Calculated results with some random noise added

GaAs, Ga vacancy neighboring C at the As position
functional: approximate HSE06
remark: C_As–v_Ga can rearrange into a lower defect
triple acceptor level (2−/3−) above Ev: 0.79 eV

monoclinic ZrO2 (P21/c), O vacancy
functional: approximate HSE06
double donor level (2+/1+) above Ev: 4.1 eV

monoclinic HfO2 (P21/c), interstitial O next to interstitial O
functional: approximate HSE06
remark: O_i–O_i(-4) may not be converged
transition level (2−/4−) above Ev: 3.04 eV

sapphire (Al2O3), interstitial H atom neighboring Si at the Al position
functional: approximate HSE06
remark: Si_Al–H_i(-2) has rearranged away from the named sites
double acceptor level (1−/2−) above Ev: 6.18 eV

Si, Se on a lattice site neighboring Ge on a lattice site
functional: approximate HSE06
double donor level (2+/1+) above Ev: 0.91 eV

hexagonal La2O3, Si at the La position neighboring Al at the La position
functional: approximate HSE06
transition level (1+/1−) above Ev: 4.88 eV

tetragonal GeO2, Ge vacancy
functional: approximate HSE06
remark: v_Ge(-4) may not be converged; v_Ge can rearrange into a lower defect
transition level (3−/4−) above Ev: 1.71 eV

monoclinic HfZrO4 (No. 7), Si at the Hf position neighboring La at the Zr position, an ordered alloy
functional: approximate HSE06
acceptor level (0/1−) above Ev: 1.24 eV

2H-WS2, Cl at the S position neighboring Cl at the S position
functional: approximate HSE06
remark: Cl_S–Cl_S(+2) has its parts in two layers
double donor level (2+/1+) above Ev: 0.55 eV

4H-SiC (P63mc), Ga on Si's site next to interstitial O
functional: approximate HSE06
transition level (1−/3−) above Ev: 2.97 eV

AlN, Mg at the Al position neighboring Mg at the Al position
functional: approximate HSE06
donor level (1+/0) above Ev: 0.61 eV

β-Ga2O3 (No. 12), interstitial H atom neighboring Sn at the Ga position
functional: approximate HSE06
transition level (2+/0) above Ev: 4.46 eV

tetragonal SrTiO3 (I4/mcm), Fe on Ti's site next to a vacancy of O
functional: approximate HSE06
remark: sensitive to the host's soft mode; the perfect host can distort, which the reference lacks
triple donor level (3+/2+) above Ev: 0.64 eV